# Predictions of a model fitted to DFT for real and hypothetical materials

Nb₃In₈As₉ in P4/mbm was studied in ML-r2SCAN, where its interband contribution to ε_2 at 2 eV equals 21.1.
Y₆Bi₂N in Fm3̄m was studied in ML-r2SCAN, where its transverse contraction ratio equals 0.320.